Estimates, from a fitted model

# ML-estimated band gap [eV]; ML-estimated melting point [K]; ML-estimated bulk modulus [GPa]; ML-estimated room-temperature thermal conductivity [W/(m K)]
La4Si3O12: 6.60, 2073, 119, 3.15
Mn2CuO5: 1.14, 1489, 147, 5.2
TlOF: 2.45, 1121, 125, 3.08
Cu2MnSnS1.5Se2.5: 1.33, 1043, 60, 1.80
K3Ca2F7: 10.62, 1275, 44.6, 3.37
Al0.02Cr0.98SbSe3: 0.71, 1067, 41.5, 1.10
Cs2SnI5.81F0.19: 1.24, 707, 10.2, 0.378
NaNbCu2Te4: 1.34, 990, 17.5, 1.91